# Estimates from a network trained on simulations for known or invented materials

ML-r²SCAN gives crystalline MoNb on amorphous HfO2 (remark: a learned potential made the glass) an unrelaxed work of separation of 2.57 J/m2.

ML-r²SCAN gives a neutral vacancy on the iron sublattice (V(Fe)) in tetragonal Fe₅Ge (P4/mmm, tetragonal) (Fe-rich growth conditions) an E_f of 1.10 eV.